Output of a DFT surrogate for real and hypothetical materials (not calculations)

triclinic C₇H₈AgN₄S₂ [P1̄] was studied in ML-r²SCAN+rVV10 shifted to the HSE06 gap, where its long-wavelength refractive index equals 1.87.
Within ML-r²SCAN+rVV10 shifted to the HSE06 gap, monoclinic SnCa₇Ge₈S₁₆ [C2] is found to have a long-wavelength refractive index of 2.86.
triclinic Nb₄Mn₄Li₉PO₂₄ [P1̄] was studied in ML-r²SCAN+U shifted to the HSE06 gap, where its long-wavelength refractive index equals 2.09.
Within ML-r²SCAN+U shifted to the HSE06 gap, triclinic NbFeO₂F₄ [P1] is found to have a long-wavelength refractive index of 1.78.
Ba2CaGaS5 [Ima2] was studied in ML-r²SCAN+rVV10 shifted to the HSE06 gap, where its long-wavelength refractive index equals 2.24.
triclinic C₁₀H₁₀Cl₂N₂OS [P1̄] was studied in ML-r²SCAN+rVV10 shifted to the HSE06 gap, where its long-wavelength refractive index equals 1.81.
monoclinic C₂H₂BeIN₃S [P2₁/m] was studied in ML-r²SCAN+rVV10 shifted to the HSE06 gap, where its long-wavelength refractive index equals 1.91.
PrScCS [P63mc] was studied in ML-r²SCAN shifted to the HSE06 gap, where its long-wavelength refractive index equals 3.39.